In place of calculations or measurements, all entries below give a machine-learned model's estimate of what the named method would yield. Some random noise has been added.

In the case of the Liᵢ–Znᵢ complex in hexagonal lanthanum oxide (P3̄m1, No. 164), the association energy (neutral defects, positive means attraction) from ML-estimated hybrid DFT (HSE06) is about 1.3 eV.
The table lists the ML-estimated hybrid DFT (HSE06) binding energy of the complex (neutral pair from neutral constituents, energy released on pairing) for the complex formed by substitutional Hf and an interstitial Nb atom in silicon (Si) as about 1.2 eV.
ML-estimated hybrid DFT (HSE06) | Se on Si's site next to interstitial Cr in zinc-blende SiGe (F-43m, an ordered alloy) | binding energy (positive if they attract) (between neutral defects) | 0.2 eV
In the ML-estimated hybrid DFT (HSE06) description of the Y_Si-Nb_i complex in Si, the pairing energy (neutral defects, positive = bound) is 1.89 eV.
The short answer is that the ML-estimated DFT (r2SCAN) segregation energy (negative when the best interface site is more stable than a site inside the semiconductor) for As on the Si sublattice at the junction of amorphous Y0.6B0.4O1.5 and Si (001) (remark: an idealized interface; a learned potential made the glass) is -0.6 eV.
ML-estimated DFT (r2SCAN) segregation energy (minimum dopant energy over interface sites minus its energy within the semiconductor) for the YPb3/Ge (001) interface with one S atom in place of a host Ge atom (remark: an idealized interface): -3.3 eV.
For an interstitial Fe atom at the junction of PtGe2 (CaCl2 type) and Si (001) (remark: an idealized interface), the minimum segregation energy (interface minus semiconductor interior, at the most favourable site) at the ML-estimated DFT (r2SCAN) level of theory is about -2.01 eV.
Estimated E_b (neutral defects, energy released on pairing) for an interstitial manganese atom next to silicon on the oxygen site in rutile SnO2 (ML-estimated hybrid DFT (HSE06)): about 1.19 eV.
In ML-estimated hybrid DFT (HSE06), the Eb (neutral pair from neutral constituents, energy cost of separating the pair) associated with a pair made of Cu at an interstitial site and a Sn dopant on a Ge site in zinc-blende SiGe (F4̄3m, atomically ordered alloy) is 0.40 eV.
The ML-estimated hybrid DFT (HSE06) number for the full dissociation energy (cost of separating the cluster into a vacancy and individual dopants, all neutral) of the dopant-decorated vacancy C2S2V in diamond cubic Si (Fd-3m) is 7.1 eV.
As for Ca (001) on β-gallia-structured Ga2O3 (100) with 9.1 atoms of B per square nanometre where the two meet (remark: not checked against measurements), the work of separation (relaxed, with the impurity staying on whichever surface gives the lower energy) with ML-estimated DFT (r2SCAN) comes out at 1.16 J m⁻².
The pairing energy (neutral pair from neutral constituents, isolated defects minus complex) that ML-estimated hybrid DFT (HSE06) assigns to a vacancy of Ga next to Au on Ga's site in zinc-blende GaP (F-43m) is 0.41 eV.
According to ML-estimated DFT (r2SCAN), the bulk-to-interface segregation energy for one Te atom in place of a host Si atom at the interface between Ca5Ge3 and Si (001) (remark: an idealized interface) equals -2.5 eV.
At the ML-estimated DFT (r2SCAN) level, the energy of segregation (dopant at the optimal interface site minus dopant in the semiconductor) for Be substituting for Si at the interface between CaGe2 (CaSi2 type) and Si (111) (remark: an idealized interface) is -0.6 eV.
For the Hf5Ge3 (Mn5Si3 type)/Si (001) interface with substitutional Sb on the Si site (remark: an idealized interface), the ML-estimated DFT (r2SCAN) segregation energy per atom (most stable interface position minus a position inside the semiconductor) is -0.4 eV.
